amorphous In76Sn14H10 oxide by ML-r2SCAN+rVV10 (remark: a learned potential made the glass) → Young's modulus 108 GPa
trigonal AcSiBO$_{5}$ (P3$_{1}$), $\mathrm{V_{Si}}$ center by ML-r2SCAN with HSE06 band edges (remark: further charges may be stable) → (0/-) thermodynamic transition level above the valence band edge 2.21 eV
cubic Mg$_{6}$B$_{2}$PN$_{5}$ (Pm$\bar{3}$m) by ML-HSE06 → electronic part of the relative permittivity (ε$_{el}$) 4.78
AlTeO4 (Cmcm) by ML-HSE06 → estimated bandgap 2.11 eV
Ca$_{2}$SiO$_{4}$(100) [Pnma]/GeSe(100) [Pnma] junction by ML-r2SCAN+rVV10 (remark: this method failed a lab check) → work of separation (WoS) 0.65 J/m²
a-Zr-W-O (cation ratio Zr:W = 91:9) by ML-r2SCAN+rVV10 (remark: a learned potential made the glass) → energy of formation -3.49 eV/atom
Mg3Be11Zn2Te16 (P21/c) by ML-r2SCAN+rVV10 → hole effective mass 0.63 mₑ
Sr5Si2N6 (C2/m), (11-2) surface, from the bulk band edges by ML-HSE06 → ionization potential (IP) 2.50 eV